Machine-learning estimates, not calculations

Crystal; Functional; Remark; Interfacial work of separation [J m-2]
NiAl(110)/Na2O(111) interface; ML-r2SCAN+rVV10; this method failed a lab check: a work of adhesion's change between two substrates; 0.6
Fm-3m CaSe(100) on I-4 ZnGa2Te4(001); ML-r2SCAN+rVV10; -; 0.8
cubic Fe3O4(100) with a cubic TiRe(100) overlayer; ML-r2SCAN+rVV10; -; 4.6
P63/mmc Ti(0001) on I-42d CuInS2(103); ML-r2SCAN+rVV10; this method failed a lab check: work of separation; 3.6
Pm-3m ErMg(110) on Fm-3m Mg2Sn(111); ML-r2SCAN+rVV10; this method failed a lab check: work of separation; 1.4
P63/mmc Re(0001) on Fm-3m Co(111); ML-r2SCAN+rVV10; -; 4.7
W(110) (Im-3m) with an orthorhombic AuSn4(001) overlayer; ML-r2SCAN+rVV10; -; 2.7
cubic BaZrO3(110) with an orthorhombic VB(001) overlayer; ML-r2SCAN+rVV10; this method failed a lab check: work of separation; 1.8
monoclinic Nb2O5(100) with a cubic BeS(110) overlayer; ML-r2SCAN+rVV10; -; 1.2
cubic Mo(110) with a cubic VIr3(110) overlayer; ML-r2SCAN+rVV10; -; 5.6
Cmcm YGe(111) on P63/mmc Ru(10-10); ML-r2SCAN+rVV10; -; 3.5
cubic Ni(100) with a tetragonal TaNi2(112) overlayer; ML-r2SCAN+rVV10; -; 4.7
cubic RbCaF3(110) with a hexagonal LiO(11-20) overlayer; ML-r2SCAN+rVV10; -; 1.1
F-43m ScNiSb(110) on Fm-3m RbH(110); ML-r2SCAN+rVV10; -; 1.4
tetragonal NbPd3(001) with a cubic YbIn(111) overlayer; ML-r2SCAN+rVV10; -; 3
orthorhombic Bi2S3(100) with a cubic ScSe(100) overlayer; ML-r2SCAN+rVV10; this method failed a lab check: work of separation; 1
tetragonal SrS2(001) with a cubic Al(100) overlayer; ML-r2SCAN+rVV10; this method failed a lab check: work of separation; 1.6
hexagonal Mo2GaC(10-12) with a cubic HfN(100) overlayer; ML-r2SCAN+rVV10; -; 2.7
Cmcm NbB(001) on P-4m2 InGaSb2(100) [zincblende (110)]; ML-r2SCAN+rVV10; this method failed a lab check: work of separation; 1.9
Pnma Ni3B(001) on R-3m CdCl2(0001); ML-r2SCAN+rVV10; this method failed a lab check: work of separation; 0.4
cubic ErMg(110) with a hexagonal ZrTe(10-10) overlayer; ML-r2SCAN+rVV10; -; 1.7
Ni(111)/RhSi(001) interface; ML-r2SCAN+rVV10; this method has passed no lab check, and failed one on pairs that react; 3.6
hexagonal CdS(11-20) with a W(100) (Im-3m) overlayer; ML-r2SCAN+rVV10; this method failed a lab check: work of separation; 2.5
trigonal BaMg2As2(0001) with a cubic Ta(100) overlayer; ML-r2SCAN+rVV10; this method failed a lab check: work of separation; 1.9